Y₇Mg₂₄In₂Pt₁₀ (P2/c); ML-r²SCAN; 450 nm reflectance 56.2 %
Mg₃NiMn₂Ag₃ (P6̄2m); ML-r²SCAN; 450 nm reflectance 59.5 %
Ti2Ge2IrW (Fm-3m); ML-r²SCAN; 450 nm reflectance 53.4 %
Na2Zn4Ga3Si (P-4m2); ML-r²SCAN; 450 nm reflectance 60.0 %
GdCoGe₃ (I4mm); ML-r²SCAN; 450 nm reflectance 53.6 %
Ba2MnNiGe (P4/mmm); ML-r²SCAN; 450 nm reflectance 43.1 %
Ba2Au6AsAl (C2/m); ML-r²SCAN; 450 nm reflectance 50.2 %
BaLaPd₁₀ (Pmmm); ML-r²SCAN; 450 nm reflectance 54.2 %